{"compound": "Ta5Nb4Au", "space_group": "P4/mmm", "method": "ML-r2SCAN meta-GGA", "formation enthalpy [eV atom⁻¹]": -0.01}
{"compound": "Cs3CuMoSeS4", "space_group": "No. 11", "method": "ML-r2SCAN+rVV10", "formation enthalpy [eV atom⁻¹]": -1.05}